According to an ML model of a learned potential, Ge15As12Te46Se27 glass has a mass per unit volume of 4.89 g/cm³.
At the ML-r2SCAN+rVV10 with HSE06 band edges level, a W2C(101)/Ag3PS4(010) stack (remark: this method failed a lab check) shows an E_c − E_F at the interface of 1.45 eV.
According to ML-r2SCAN+rVV10 with HSE06 band edges, monolayer phosphorene contacted by PtTe2 (remark: this method failed a lab check) has an E_c − E_F at the interface of 0.53 eV.
At the ML-r2SCAN with HSE06 band edges level, Nb deposited on SiGe(100) (remark: this method failed a lab check) shows an E_c − E_F at the interface of 0.54 eV.